# Estimates from a network trained on simulations for real and hypothetical materials

Crystal; Symmetry; Case; Method; Surface energy [J/m²]
ScMgZrCu; P4mm; (110) surface; ML-r2SCAN meta-GGA; 1.34
(10-12) Co3Mo surface; P-6m2; -; ML-DFT-LDA; 2.68